Estimated by a model fitted to DFT

4H-SiC, Bi at a site normally held by Si adjacent to Cr on the Si sublattice by surrogate HSE06 (remark: shallow levels aren't counted) -> +2/+1 thermodynamic level (from VBM) 0.02 eV
diamond cubic Si (Fd-3m), Mn interstitial beside substitutional S on the Si sublattice by ML-predicted HSE06 -> Fermi-level-dependent binding energy at mid-gap 1.23 eV